Output of a DFT surrogate for possibly hypothetical materials

[ML-r2SCAN+rVV10 with HSE06 band edges] C(001) (diamond type)–In(101) interface: electron Schottky barrier = 4.39 eV
[ML-r2SCAN+rVV10 with HSE06 band edges] rock salt-type CaO(001)–Au(001) interface: electron Schottky barrier = 3.43 eV
[ML-r2SCAN+rVV10 with HSE06 band edges] rutile-type MgF2(100)–Sn(100) interface: electron Schottky barrier = 2.26 eV
[ML-r2SCAN+rVV10 with HSE06 band edges] Si3N4(0001) (β-silicon nitride type)–Pt3Sn(111) interface: electron Schottky barrier = 4.29 eV
[ML-r2SCAN+rVV10 with HSE06 band edges] M′-fergusonite-type YTaO4(−111)–In(101) interface: electron Schottky barrier = 1.38 eV
[ML-r2SCAN+rVV10 with HSE06 band edges] monoclinic tungsten trioxide-type WO3(−101)–Mo(110) interface: electron Schottky barrier = -0.07 eV
[ML-r2SCAN+rVV10 with HSE06 band edges] BaO-terminated cubic perovskite-type BaTiO3(001)–Pd(111) interface: electron Schottky barrier = 2.38 eV
[ML-r2SCAN+rVV10 with HSE06 band edges] rutile-type MgF2(110)–Zn(0001) interface: electron Schottky barrier = 2.41 eV
[ML-r2SCAN+rVV10 with HSE06 band edges] rutile-type MgF2(100)–Pd(001) interface: electron Schottky barrier = 3.10 eV
[ML-r2SCAN+rVV10 with HSE06 band edges] trigonal boria-type B2O3(01−11)–Ni(001) interface: electron Schottky barrier = 3.30 eV
[ML-r2SCAN+rVV10 with HSE06 band edges] rock salt-type NaCl(001)–Tl(0001) interface: electron Schottky barrier = 2.48 eV
[ML-r2SCAN+rVV10 with HSE06 band edges] Sr-terminated orthorhombic perovskite-type SrSnO3(010)–Co(0001) interface: electron Schottky barrier = 0.27 eV